Machine-learning estimates, not calculations

With surrogate r2SCAN+rVV10, we obtain for cubic InP(110) grown on orthorhombic BaMgF4(010) a work per unit area to separate the interface into two free surfaces of 0.6 J m-2.
Calculations on Pm-3m ScPt(111) on P2/c ScTaO4(010) with surrogate r2SCAN+rVV10 (remark: this method failed a lab check: work of separation) yield a work per unit area to separate the interface into two free surfaces of 1.5 J m-2.
With surrogate r2SCAN+rVV10, we obtain for P-4m2 Si3Ge(110) [diamond structure (100)] on Amm2 BaTiO3(010) a work per unit area to separate the interface into two free surfaces of 1.3 J m-2.
Calculations on tetragonal Hf3Si2(110) grown on hexagonal Mg(10-11) with surrogate r2SCAN+rVV10 yield a work per unit area to separate the interface into two free surfaces of 2.6 J m-2.
Calculations on P63/m Nb3Se4(10-10) on P-3m1 Sm2O2S(0001) with surrogate r2SCAN+rVV10 (remark: this method failed a lab check: work of separation) yield a work per unit area to separate the interface into two free surfaces of 1.2 J m-2.
Calculations on Pnma TaVO5(100) on R-3m MgAl2Se4(0001) with surrogate r2SCAN+rVV10 yield a work per unit area to separate the interface into two free surfaces of 0.1 J m-2.
Calculations on orthorhombic Ca3VN3(001) grown on tetragonal CuInS2(110) with surrogate r2SCAN+rVV10 yield a work per unit area to separate the interface into two free surfaces of 1.4 J m-2.
With surrogate r2SCAN+rVV10, we obtain for cubic Co2FeSi(110) grown on hexagonal InN(11-20) (remark: this method failed a lab check: work of separation) a work per unit area to separate the interface into two free surfaces of 2.6 J m-2.
With surrogate r2SCAN+rVV10, we obtain for cubic NdS(100) grown on orthorhombic Pd3B(001) a work per unit area to separate the interface into two free surfaces of 2 J m-2.
Calculations on hexagonal Ti(0001) grown on cubic ZnCr2O4(111) with surrogate r2SCAN+rVV10 (remark: this method failed a lab check: work of separation) yield a work per unit area to separate the interface into two free surfaces of 4.1 J m-2.
With surrogate r2SCAN+rVV10, we obtain for cubic Au(100) grown on cubic Ge(110) (remark: this method failed a lab check: work of separation) a work per unit area to separate the interface into two free surfaces of 2.1 J m-2.
Calculations on hexagonal GaS(0001) grown on tetragonal Pr2O2Te(101) with surrogate r2SCAN+rVV10 yield a work per unit area to separate the interface into two free surfaces of 0.3 J m-2.
With surrogate r2SCAN+rVV10, we obtain for cubic Ir(100) grown on SnSe(100) [Pnma] (remark: this method failed a lab check: work of separation) a work per unit area to separate the interface into two free surfaces of 2.1 J m-2.
With surrogate r2SCAN+rVV10, we obtain for P6/mmm TaB2(10-12) on F-43m CuI(100) (remark: this method failed a lab check: work of separation) a work per unit area to separate the interface into two free surfaces of 1.5 J m-2.
Calculations on cubic SrPd2(100) grown on cubic RbAu(110) with surrogate r2SCAN+rVV10 (remark: this method failed a lab check: work of separation) yield a work per unit area to separate the interface into two free surfaces of 1.2 J m-2.
Calculations on W(110) [Im-3m] grown on tetragonal Li2CN2(101) with surrogate r2SCAN+rVV10 (remark: this method failed a lab check: work of separation) yield a work per unit area to separate the interface into two free surfaces of 0.6 J m-2.
Calculations on tetragonal CdSnP2(110) grown on tetragonal ZnSnP2(110) with surrogate r2SCAN+rVV10 yield a work per unit area to separate the interface into two free surfaces of 1.7 J m-2.
Calculations on tetragonal Cr5B3(001) grown on cubic MnSe(100) with surrogate r2SCAN+rVV10 (remark: this method failed a lab check: work of separation) yield a work per unit area to separate the interface into two free surfaces of 2.8 J m-2.
Calculations on tetragonal TaNi2(112) grown on cubic KMgF3(100) with surrogate r2SCAN+rVV10 (remark: this method failed a lab check: work of separation) yield a work per unit area to separate the interface into two free surfaces of 1 J m-2.
With surrogate r2SCAN+rVV10, we obtain for orthorhombic MoP2(010) grown on hexagonal GaN(10-10) (remark: this method failed a lab check: work of separation) a work per unit area to separate the interface into two free surfaces of 2.2 J m-2.
Calculations on tetragonal SnO2(101) grown on trigonal BaSb2O6(11-20) with surrogate r2SCAN+rVV10 yield a work per unit area to separate the interface into two free surfaces of 1.5 J m-2.
With surrogate r2SCAN+rVV10, we obtain for hexagonal Zr2InN(10-10) grown on tetragonal ZrO2(101) (remark: this method failed a lab check: work of separation) a work per unit area to separate the interface into two free surfaces of 1 J m-2.
With surrogate r2SCAN+rVV10, we obtain for cubic Ir(110) grown on tetragonal Sn(100) a work per unit area to separate the interface into two free surfaces of 3.7 J m-2.
With surrogate r2SCAN+rVV10, we obtain for tetragonal Sr2Nb5O9(001) grown on tetragonal Pt2Si(100) a work per unit area to separate the interface into two free surfaces of 1.7 J m-2.
With surrogate r2SCAN+rVV10, we obtain for tetragonal In(001) grown on tetragonal K2PdCl4(111) (remark: this method failed a lab check: work of separation) a work per unit area to separate the interface into two free surfaces of 0.5 J m-2.
With surrogate r2SCAN+rVV10, we obtain for Aem2 Bi2TeO5(100) on Fm-3m LiF(100) a work per unit area to separate the interface into two free surfaces of 0.4 J m-2.
With surrogate r2SCAN+rVV10, we obtain for orthorhombic Ti3B4(001) grown on cubic Ge(110) (remark: this method failed a lab check: work of separation) a work per unit area to separate the interface into two free surfaces of 2.9 J m-2.
With surrogate r2SCAN+rVV10, we obtain for I4/mmm Ca4As2O(001) on P-4m2 Si3Ge(110) [diamond structure (100)] a work per unit area to separate the interface into two free surfaces of 1 J m-2.
Calculations on cubic YPt2(111) grown on cubic Na(110) with surrogate r2SCAN+rVV10 yield a work per unit area to separate the interface into two free surfaces of 1.6 J m-2.
With surrogate r2SCAN+rVV10, we obtain for cubic CuAu3(100) grown on rhombohedral RbHoSe2(10-11) (remark: this method failed a lab check: work of separation) a work per unit area to separate the interface into two free surfaces of 1 J m-2.
Calculations on Ag(111) bonded to B2O3(01−11) (trigonal boria type) with surrogate r2SCAN+rVV10 (remark: this method failed a lab check: a work of adhesion's change between two substrates) yield a reversible work per unit area to separate the interface into two free surfaces of 0.3 J m-2.
With surrogate r2SCAN+rVV10, we obtain for tetragonal MnAl(001) grown on rhombohedral Ga3PO7(11-20) (remark: this method failed a lab check: work of separation) a work per unit area to separate the interface into two free surfaces of 2.8 J m-2.